{"compound": "CaCu5In2", "space_group": "Immm", "method": "ML-r²SCAN", "lightness (L*)": 88.9}
{"compound": "LaY3PaCo2Ge5", "space_group": "I-42m", "method": "ML-r²SCAN", "lightness (L*)": 73.9}
{"compound": "LaFeCuPPt3", "space_group": "R3c", "method": "ML-r²SCAN", "lightness (L*)": 77.6}
{"compound": "ScTaS2", "space_group": "P63/mmc", "method": "ML-r²SCAN", "lightness (L*)": 75.7}
{"compound": "Y2Pt2Si3", "space_group": "Cmcm", "method": "ML-r²SCAN", "lightness (L*)": 74.6}
{"compound": "LaNi4Pd2Pt2", "space_group": "P4/mmm", "method": "ML-r²SCAN+rVV10", "lightness (L*)": 80.2}
{"compound": "La3ScIr4", "space_group": "P4/mmm", "method": "ML-r²SCAN", "lightness (L*)": 76.7}
{"compound": "Ba2CuAl7", "space_group": "P-4m2", "method": "ML-r²SCAN", "lightness (L*)": 81.5}
{"compound": "Mn4AuB4", "space_group": "Immm", "method": "ML-r²SCAN", "lightness (L*)": 77.2}
{"compound": "CaRh2Ge2", "space_group": "C2/m", "method": "ML-r²SCAN", "lightness (L*)": 74.3}
{"compound": "La3Cu3Ga", "space_group": "Pmmm", "method": "ML-r²SCAN", "lightness (L*)": 81.8}
{"compound": "Sc3IrIn3Co2", "space_group": "P-62m", "method": "ML-r²SCAN", "lightness (L*)": 76.7}
{"compound": "Ti3Fe2Ge3", "space_group": "P-62m", "method": "ML-r²SCAN", "lightness (L*)": 77.6}
{"compound": "La2AgSb", "space_group": "P4/mmm", "method": "ML-r²SCAN+rVV10", "lightness (L*)": 71.4}
{"compound": "Zr6Ru7Zn16", "space_group": "Fm-3m", "method": "ML-r²SCAN", "lightness (L*)": 80.8}
{"compound": "Ba2AgAu3Zr4", "space_group": "P-4m2", "method": "ML-r²SCAN", "lightness (L*)": 76.2}
{"compound": "Sr4YAl10Ga8", "space_group": "I4/m", "method": "ML-r²SCAN", "lightness (L*)": 82.5}
{"compound": "Y2MgAg5", "space_group": "Pm", "method": "ML-r²SCAN", "lightness (L*)": 81.4}
{"compound": "Y2BiTe", "space_group": "R-3m", "method": "ML-r²SCAN+rVV10", "lightness (L*)": 62.8}
{"compound": "LaCo", "space_group": "P-3m1", "method": "ML-r²SCAN", "lightness (L*)": 79.0}
{"compound": "Pd3CuAu", "space_group": "Cmcm", "method": "ML-r²SCAN", "lightness (L*)": 83.1}
{"compound": "ErCu4Ca", "space_group": "F-43m", "method": "ML-r²SCAN", "lightness (L*)": 80.6}
{"compound": "Cu2SeF", "space_group": "P-43n", "method": "ML-r²SCAN", "lightness (L*)": 48.3}
{"compound": "InZrS2", "space_group": "R-3m", "method": "ML-r²SCAN+rVV10", "lightness (L*)": 66.3}
{"compound": "MgRuAlSn", "space_group": "Pmmm", "method": "ML-r²SCAN", "lightness (L*)": 74.0}
{"compound": "Tb4MnSe5", "space_group": "R-3m", "method": "ML-r²SCAN", "lightness (L*)": 58.9}
{"compound": "PdAu6Cd", "space_group": "I4/mmm", "method": "ML-r²SCAN", "lightness (L*)": 81.1}
{"compound": "Ti3VC4", "space_group": "R-3m", "method": "ML-r²SCAN", "lightness (L*)": 75.8}
{"compound": "PrCoMg4", "space_group": "Pmma", "method": "ML-r²SCAN", "lightness (L*)": 82.0}
{"compound": "Mg2AgTeIrPd2", "space_group": "P4/mmm", "method": "ML-r²SCAN", "lightness (L*)": 76.3}
{"compound": "Ca2Cu3Ga2", "space_group": "C2/m", "method": "ML-r²SCAN", "lightness (L*)": 81.0}
{"compound": "TiTeS", "space_group": "C2/m", "method": "ML-r²SCAN+rVV10", "lightness (L*)": 66.5}